Surrogate-model predictions

With ML-r2SCAN+rVV10, we obtain for Zr9S2(001) [I41/amd] on a WP2(010) [Cmc21] substrate a work of separation W_sep of 4.1 J/m².
Calculations on ZrB2(10-11) [P6/mmm] on a MgTe(10-10) [P63mc] substrate with ML-r2SCAN+rVV10 (remark: this method failed a lab check: work of separation) yield a work of separation W_sep of 1.2 J/m².
Calculations on PrH2(111) [Fm-3m] on a TaB(010) [Cmcm] substrate with ML-r2SCAN+rVV10 yield a work of separation W_sep of 3.1 J/m².
Calculations on YPd3(100) [Pm-3m] on a ZrSiO4(110) [I41/amd] substrate with ML-r2SCAN+rVV10 (remark: this method failed a lab check: work of separation) yield a work of separation W_sep of 1.3 J/m².
With ML-r2SCAN+rVV10, we obtain for Ni3B(001) [Pnma] on a Mo2C(111) [Pbcn] substrate a work of separation W_sep of 4.7 J/m².
Calculations on ScRh3(100) [Pm-3m] on a ZrMo2O8(001) [C2/c] substrate with ML-r2SCAN+rVV10 (remark: this method failed a lab check: work of separation) yield a work of separation W_sep of 2.1 J/m².
Calculations on P6222 NbSi2(10-10) on I41/a CaZnF4(101) with ML-r2SCAN+rVV10 (remark: this method failed a lab check: work of separation) yield a work of separation W_sep of 1.7 J/m².
With ML-r2SCAN+rVV10, we obtain for Cu(100) [Fm-3m] on a CaSnF6(01-12) [R-3] substrate (remark: this method failed a lab check: work of separation) a work of separation W_sep of 0.6 J/m².
Calculations on P63/m Nb3Se4(11-20) on P63mc CdSe(10-10) with ML-r2SCAN+rVV10 (remark: this method failed a lab check: work of separation) yield a work of separation W_sep of 0.6 J/m².
With ML-r2SCAN+rVV10, we obtain for Be(0001) [P63/mmc] on a TmIn3(100) [Pm-3m] substrate a work of separation W_sep of 2.2 J/m².
Calculations on LaCuO3(01-12) [R-3c] on a ZrSe3(001) [P21/m] substrate with ML-r2SCAN+rVV10 (remark: this method failed a lab check: work of separation) yield a work of separation W_sep of 0.6 J/m².
Calculations on Ru(0001) on MoC(10−10) (tungsten carbide structure) with ML-r2SCAN+rVV10 (remark: this method has passed no lab check, and failed one on pairs that react) yield a work of separation W_sep of 5.4 J/m².
Calculations on RbDyO2(0001) [R-3m] on a SrCaSn(100) [Pnma] substrate with ML-r2SCAN+rVV10 yield a work of separation W_sep of 0.7 J/m².
With ML-r2SCAN+rVV10, we obtain for SrZnF4(112) [I41/a] on a K2PdCl4(100) [P4/mmm] substrate a work of separation W_sep of 0.3 J/m².
With ML-r2SCAN+rVV10, we obtain for NiAl(111) [Pm-3m] on a HfO2(101) [P42/nmc] substrate (remark: this method failed a lab check: work of separation) a work of separation W_sep of 1.5 J/m².
Calculations on YSi2(10-11) [P6/mmm] on a KPrS2(0001) [R-3m] substrate with ML-r2SCAN+rVV10 (remark: this method failed a lab check: work of separation) yield a work of separation W_sep of 0.3 J/m².
Calculations on Hf5Ge3(10-10) [P63/mcm] on a ScSe(100) [Fm-3m] substrate with ML-r2SCAN+rVV10 yield a work of separation W_sep of 1.9 J/m².
Calculations on Au(100) [Fm-3m] on an OsSi(100) [P213] substrate with ML-r2SCAN+rVV10 (remark: this method failed a lab check: work of separation) yield a work of separation W_sep of 2.9 J/m².
Calculations on TaB(001) [Cmcm] on a Ba2ZrO4(001) [I4/mmm] substrate with ML-r2SCAN+rVV10 (remark: this method failed a lab check: work of separation) yield a work of separation W_sep of 1.8 J/m².
Calculations on a Rh(001) coating on TiAl-terminated Ti3AlC(111) (antiperovskite type) with ML-r2SCAN+rVV10 (remark: this method has passed no lab check, and failed one on pairs that react) yield a work of separation W_sep of 6.1 J/m².
Calculations on a Ca(111) coating on OsB2(110) (ruthenium diboride type) with ML-r2SCAN+rVV10 (remark: this method has passed no lab check, and failed one on pairs that react) yield a work of separation W_sep of 2.7 J/m².
With ML-r2SCAN+rVV10, we obtain for Fm-3m Au(100) on Fm-3m Ir(100) a work of separation W_sep of 3.5 J/m².
Calculations on P21/c MoO2(100) on R-3m KBiS2(11-20) with ML-r2SCAN+rVV10 (remark: this method failed a lab check: work of separation) yield a work of separation W_sep of 0.6 J/m².
Calculations on a Pb(001) coating on MoSi-terminated Mo3Si(001) (A15 type) with ML-r2SCAN+rVV10 (remark: this method has passed no lab check, and failed one on pairs that react) yield a work of separation W_sep of 1.7 J/m².